Rough figures, taken from calculations and perturbed at random.

System: the gallium-aluminum pair (GaSi–AlSi) in diamond cubic Si; functional: approximate HSE06; binding energy (positive if they attract) (between neutral defects): 1.4 eV.
Using approximate r²SCAN with HSE06 band edges, we find that the electron barrier for Pt on GaAs(001) (remark: this method failed a lab check: a barrier's change between two contacts on one III–V crystal; this method failed a lab check: a barrier's change between two nitrides or other such compounds on Si or Ge) is about 1.61 eV.
The top of the highest hop in which the guest moves for migration of the La_Hf–V_Hf pair in HfO2 (P21/c, monoclinic, q=-5), according to approximate HSE06, is about 2.36 eV.
Going by approximate r2SCAN, the unrelaxed work of separation for a CaMo/a-HfSiO4 gate stack (remark: a learned potential made the glass) should be about 3.10 J/m².
With the approximate r2SCAN functional, the energy relative to the main interface site (in place of Si, in the second atomic layer of Si0.5Ge0.5) for the Si0.5Ge0.5/Ge(001) heterojunction with an interfacial Ge or Si atom replaced by Sb (1.55×10¹⁴ atoms/cm²) (remark: the alloy is an ordered stand-in) works out to 0.10 eV.
For the binding energy (positive if they attract) (Fermi level at the valence band's top) for the fluorine-nitrogen pair (F_i–N_Ge) in diamond-cubic Ge (Fd-3m), the approximate HSE06 value is about 0.97 eV.
Evaluating the hole barrier from the first layer into the second for the InP0.875Sb0.125/GaSb interface grown on GaSb(110) with approximate HSE06 + spin-orbit coupling gives about -0.9 eV.
At the approximate r2SCAN level, the transition level above valence band (0/-1) for Al on Sc's site next to N on O's site in cubic Sc2O3 (Ia-3) is about 1.56 eV.
Q: What is the approximate HSE06 partition energy (inside In0.25Ga0.75N less inside GaN) for the As-on-N substitutional defect at the interface of In0.25Ga0.75N on (0001)-oriented GaN (2.85×10¹⁴ atoms/cm²)? A: about -0.4 eV.
Evaluating the electron barrier from the lower sheet into the upper for MgCl2 on MoSi2N4 with approximate r²SCAN+rVV10 with HSE06 band edges gives 1.93 eV.
Approximate HSE06 | the lithium-aluminum pair (LiZn–AlGa) in InGaZnO4 (P2/m, ordered arrangement of the alloy atoms) | transition level above valence band (+1/0) | 0.29 eV
Modelling F as an interstitial at the interface of Si0.5Ge0.5 on Si(110) (0.6×10¹⁴ per cm²) (remark: the alloy is an ordered stand-in) with approximate r2SCAN, one finds that the segregation energy (from the interior of Si) is about -0.16 eV.
With approximate r²SCAN+rVV10 with HSE06 band edges, the electron barrier for the 1L PtSe2/Au(100) interface (remark: this method failed a lab check: a barrier's change between two contacts, against spectra) is 1.3 eV.
